Task: estimate the ML-r2SCAN+rVV10 result for the Al12 O19 Ra1 (1 0 0) surface (space group No. 2).
Answer: ionization potential (IP) 6.01 eV

Q: What does ML-r2SCAN with HSE06's shift give for amorphous B$_{14}$Si$_{11.8}$Al$_{7}$Ti$_{4.1}$O$_{63.2}$ (remark: a learned potential made the glass; this method failed a lab check)?
A: The predicted optical band gap E$_{g}$ from the Tauc plot is 4.71 eV.

Q: What does ML-HSE06 give for a Pd-for-O substitution in Hf1 Ni3 O5 (space group No. 2) (remark: further charges may be stable)?
A: The (+/0) CTL above the VBM is 1.78 eV.

Q: What does an ML model of a learned potential give for amorphous As48Sr29Y23 oxide?
A: The mass per unit volume is 4.34 g/cm3.

Task: estimate the ML-r²SCAN result for Sc2Tl6In4Cl3F (space group P4/nmm).
Answer: intraband plasma frequency 3.59 eV

Q: What does ML-r²SCAN give for Cl10 Mg3 Sr2 (space group No. 166)?
A: The ion-clamped dielectric constant (r²SCAN) is 2.72.

Q: What does ML-r2SCAN+rVV10 with HSE06 band edges give for P63/mmc MgMoN2(0001) on Pnma LaBO3(101)?
A: The hole barrier from the film into the substrate is 5.12 eV.

Task: estimate the ML-HSE06 result for amorphous Si$_{17.7}$Mg$_{14.1}$La$_{7.5}$O$_{60.7}$ (remark: a learned potential made the glass).
Answer: predicted bandgap with tail states 5.57 eV

Task: estimate the ML-r2SCAN with hybrid band edges result for an amorphous AlO$_{1.29}$N$_{0.14}$ gate dielectric on 4H-SiC (remark: a learned potential made the glass; this method failed a lab check).
Answer: conduction band offset (CBO, the insulator relative to the semiconductor) 0.80 eV

Q: What does ML-r2SCAN+rVV10 give for amorphous CuC (atomic ratio Cu:C = 41:59, 1.536 g/cm3) (remark: a learned potential made the glass)?
A: The formation energy is 0.57 eV/atom.

Task: estimate the ML-r2SCAN+rVV10 result for C$_{2}$H$_{11}$N$_{2}$O$_{4}$P (space group No. 14).
Answer: electron effective mass m* 0.85 mₑ

Q: What does ML-r2SCANh give for GaAsO3 (space group R-3) (remark: without LO-TO splitting)?
A: The ω$_{max}$(Γ) is 796 cm^-1.

Task: estimate the ML-r²SCAN result for Al2 Ca3 Ga4 Mn3 Pd6 (space group No. 123).
Answer: intraband plasma frequency 3.35 eV

Task: estimate the ML-HSE06 + spin-orbit coupling result for the In$_{0.25}$Al$_{0.625}$Ga$_{0.125}$As$_{0.0625}$Sb$_{0.9375}$/indium arsenide heterojunction on a (001) In$_{0.47}$Al$_{0.53}$As substrate (remark: this method failed a lab check).
Answer: electron barrier from the first layer into the second layer -1.03 eV

Task: estimate the ML-r2SCAN+rVV10 result for La1 Se4 Ta2 (space group No. 164).
Answer: modulus of rigidity 25.3 GPa

Q: What does ML-r²SCAN give for LaCeH2Se2 (space group P-6m2)?
A: The formation enthalpy is -1.71 eV/atom.

Q: What does ML-r²SCAN give for Mn1 Ni3 Pd10 Sc3 (space group No. 123)?
A: The formation enthalpy is -0.60 eV/atom.

Q: What does ML-HSE06 give for Au1 Cr2 Sc1 Se6 (space group No. 146)?
A: The predicted band gap is 0.07 eV.

Task: estimate the ML-r2SCAN+rVV10 result for C6H9N3S3 (space group P63/m).
Answer: bulk elastic modulus 12.2 GPa

Q: What does ML-r²SCAN give for the Al1 Pt1 Ta1 (1 0 $\bar{1}$) surface (space group No. 12)?
A: The E$_{vac}$ − E$_{F}$ is 4.48 eV.

Task: estimate the ML-r2SCAN+rVV10 with HSE06 band edges result for cubic rubidium oxide (100) deposited on tetragonal magnesium fluoride (100).
Answer: hole barrier from the film into the substrate 7.04 eV

Task: estimate the ML-r2SCAN+rVV10 result for 1L bismuth oxyiodide/silver (100).
Answer: unrelaxed work of adhesion 0.50 J/m2

Task: estimate the ML-r²SCAN result for Pa2Se (space group C2/m).
Answer: bulk elastic modulus 99 GPa

Q: What does ML-r2SCAN+rVV10 give for Gd1 Li1 Se3 Sr1 (space group No. 12)?
A: The m$_{h}$* is 0.93 mₑ.

Task: estimate the ML-r²SCAN result for a neutral Pd vacancy in PdCuIn4 (space group I422) (Pd-rich).
Answer: formation energy 1.42 eV

Q: What does ML-r2SCAN+rVV10 give for Ga1 Mn2 Te4 Tl2 (space group No. 21)?
A: The Tr(κ$_{L}$)/3 of the isotopically pure material at 300 K (BTE, r2SCAN functional) is 0.36 W/(m K).

Task: estimate the ML-r2SCAN+rVV10 result for bilayer NbOCl2 (remark: this method failed a lab check).
Answer: reversible work of separation per unit interface area 0.218 J/m2

Q: What does ML-r²SCAN give for amorphous SiCN:H (37 at.% Si, 13 at.% C, 19 at.% N and 31 at.% H, 2.166 g/cm3) (remark: a learned potential made the glass)?
A: The static relative permittivity is 6.81.

Q: What does ML-r²SCAN give for a neutral Se vacancy in Cs1 Fr1 Li1 P1 Se4 (space group No. 2) (under selenium-rich conditions)?
A: The formation energy is 1.23 eV.

Task: estimate the ML-r²SCAN result for Co2 H6 Mn3 Na2 O14 Pt1 (space group No. 4).
Answer: static k value 11.0

Q: What does ML-r2SCAN+rVV10 give for amorphous Si$_{15.2}$B$_{13.6}$Ca$_{10.1}$O$_{61}$ (remark: a learned potential made the glass)?
A: The Young's modulus of elasticity is 58 GPa.

Q: What does ML-r2SCAN+U give for the Al2 Ni1 O4 (2 0 1) surface (space group No. 62) (from the bulk band edges)?
A: The ionization potential (IP) is 6.87 eV.